Output of a DFT surrogate (not calculations)

At the ML-DFT (r2SCAN) level, amorphous Ta0.85Zn0.15Ox (remark: a learned potential made the glass) shows a static relative permittivity of 18.8.
At the ML-r2SCAN with HSE06 band edges level, α-FeSi2 deposited on β-Ga2O3(001) (remark: this method failed a lab check) shows an n-type SBH of 0.24 eV.
At the ML-r2SCAN with hybrid band edges level, the a-Zn0.7Sc0.3O1.15/GaN heterojunction (remark: a learned potential made the glass; this method failed a lab check) shows a conduction band discontinuity (barrier for electrons) of 0.11 eV.
At the ML-r2SCAN+rVV10 level, KHf2Te4 (space group R-3m) shows a formation enthalpy of -1.03 eV per atom.
According to ML-DFT (r2SCAN), Lu6ScIn5O18 (space group Cm) has a hole mass of 3.9 mₑ.
According to ML-r2SCAN and r2SCAN+rVV10, AgMg2InSe4 (space group I-42m) has a total (electronic + ionic) dielectric constant of 8.0.
At the ML-hybrid DFT (HSE06) level, LaCrS3 (space group Pnma) shows an estimated energy gap of 1.16 eV.
According to ML-hybrid DFT (HSE06), a bromine-for-selenium substitution (Br_{Se}) in GaCrSe3 (space group Pnma) (remark: further charges may be stable) has an ε(+1/0) − Ev of 1.52 eV.
At the ML-DFT (r2SCAN) level, Li2MnUSe4 (space group P2/m) shows a clamped-ion permittivity ε∞ computed with the r2SCAN functional of 7.55.
According to ML-DFT (r2SCAN), K4YAc3O8 (space group P2_1) has a formation enthalpy of -2.82 eV per atom.
According to ML-r2SCAN+rVV10, RbAgS (space group Pnma) has a shear modulus μ of 6.1 GPa.
According to ML-hybrid DFT (HSE06), CePt2O4 (space group I41/a) has an estimated energy gap of 0.56 eV.
According to an ML model of a dielectric-dependent hybrid + SOC, β-Al1.5In0.5O3/β-Al1.25Ga0.75O3 on β-Al1.25In0.5Ga0.25O3(−201) (remark: this method failed a lab check) has a band offset CBM(second layer) − CBM(first layer) of -0.03 eV.
According to ML-DFT (r2SCAN), a (110)-oriented surface of LaPtGa (space group F-43m) has a work function of 2.92 eV.
According to ML-DFT (r2SCAN), Al2Zn3Se3S3 (space group P321) (remark: without LO-TO splitting) has a top zone-centre optical mode of 477 cm-1.
According to ML-DFT (r2SCAN), a (11-20)-oriented surface of RbBrF6 (space group R-3) has an IP of 8.36 eV.
At the ML-DFT (r2SCAN) level, Ti3Cu4Zn (space group P4/mmm) shows a K0 of 139 GPa.
According to ML-r2SCAN+rVV10 with HSE06 band edges, a magnesium-on-germanium antisite (Mg_{Ge}) in Ag2MgGeS4 (space group Pc) (optimal growth conditions for forming the defect) (remark: further charges may be stable) has a midgap formation energy of 1.73 eV.
At the ML-DFT (r2SCAN) level, BaGe deposited on CdZnTe2(110) shows an areal energy density of the interface of -1.04 J/m^2.
At the ML-r2SCAN with HSE06 band edges level, Ti vacancy in Li2SrTiO4 (space group P3121) (in the growth that favours it most) (remark: further charges may be stable) shows a midgap formation energy of 3.85 eV.
According to ML-DFT (r2SCAN), LaPt2 deposited on InAs(100) has an areal energy density of the interface of 0.11 J/m^2.
At the ML-r2SCAN+rVV10 level, amorphous silicon zirconium boron oxynitride (Si0.8Zr0.13B0.07O0.694N0.848) (remark: a learned potential made the glass) shows a dens. of 3.10 g/cm³.
At the ML-DFT (r2SCAN) level, ScNi deposited on InAs(100) shows an areal energy density of the interface of -0.53 J/m^2.
According to ML-r2SCAN with hybrid band edges, amorphous Si0.6Nd0.4O1.54N0.17 on GaN (remark: a learned potential made the glass; this method failed a lab check; 4f levels left out) has a conduction band discontinuity (barrier for electrons) of 2.74 eV.
According to ML-DFT (r2SCAN), a (101)-oriented surface of Ag8Mg16In7AlTe32 (space group I-42m) has a surface energy γ of 0.37 J/m^2.
At the ML-DD-r2SCANH with spin-orbit coupling level, Bi14Te13S8 (space group R-3) shows an estimated energy gap of 0.50 eV.
According to ML-r2SCAN+rVV10, a (112)-oriented surface of Pt3Zn2As (space group Pmmm) has a work function of 4.93 eV.
At the ML-DFT (r2SCAN) level, TcAs3 (space group Pnma) shows an electron band mass of 0.90 mₑ.
According to ML-r2SCAN+rVV10, AlIn3Sn2Se6 (space group Pnnm) has a shear modulus μ of 16.3 GPa.
At the ML-DFT (r2SCAN) level, amorphous Zr0.67Mg0.33O1.67 (remark: a learned potential made the glass) shows a static relative permittivity of 20.4.
According to ML-DFT (r2SCAN), CaTi5O11 (space group P2_1/c) has an electronic part of the relative permittivity (εel) of 5.50.
At the ML-DFT (r2SCAN) level, copper dissolved at low concentration in V (space group Pm-3n) shows an enthalpy of dissolution of the solute from its elemental form of 0.12 eV.